# Neural-network predictions for real and hypothetical materials (not simulated directly)

cubic LuMg(100) on a cubic GaAs(100) substrate by ML-r²SCAN+rVV10 with HSE06 band edges (remark: this method failed a lab check) → n-type Schottky barrier height 0.73 eV
Li21Al2Bi7S24 (space group C2/m) by ML-DFT-r2SCAN → bulk modulus B0 41.9 GPa
cadmium beryllium telluride (CdBeTe2) (space group P3m1), point defect Al_Be by ML-r²SCAN+rVV10 with HSE06 band edges (remark: further charges may be stable) → charge-state transition level (+1/0) referenced to the VBM 1.81 eV
amorphous Ga25Se75 by ML-DFT-HSE06 (remark: a learned potential made the glass) → predicted electronic gap not counting tail states 1.89 eV
amorphous In2O3 on Ge by ML-r²SCAN with hybrid band edges (remark: a learned potential made the glass; this method failed a lab check) → conduction band offset (In2O3 minus Ge) -0.86 eV
strontium hafnium oxide (Sr2HfO4) (space group I4/mmm), (001) face by ML-DFT-r2SCAN → ionization energy 4.36 eV
Ho3Al2Si (space group Cmmm) by ML-DFT-r2SCAN → resistivity ρ at 300 K 35.9 μΩ cm
ScMgRuCu (space group F-43m), (111) surface by ML-DFT-r2SCAN → specific surface energy 1.54 J/m^2